| crystal | space group | method | maximum polar-mode LO frequency ωLO [cm-1] |
|---|---|---|---|
| Na₂CdSnTe₂S₂ | Fmm2, No. 42 | ML-r2SCAN and r2SCAN+rVV10 | 332 |
| Y2Sc2Te3Se2S2 | P-1 | ML-r2SCAN and r2SCAN+rVV10 | 346 |
| Tl₄SnSe₄ | Cc, No. 9 | ML-r2SCAN and r2SCAN+rVV10 | 239 |
| Mg₂Al₄Ge₅O₁₈ | Cccm, No. 66 | ML-r2SCAN | 1018 |
| AgGaTeSe | Cc, No. 9 | ML-r2SCAN+rVV10 and r2SCAN | 252 |
| Si₃O₄ | Pbam, No. 55 | ML-r2SCAN | 988 |
| Dy₆H₈S₅ | R3̄m, No. 166 | ML-r2SCAN+rVV10 and r2SCAN | 1298 |
| AgLaTeO | Cc, No. 9 | ML-r2SCAN+rVV10 and r2SCAN | 474 |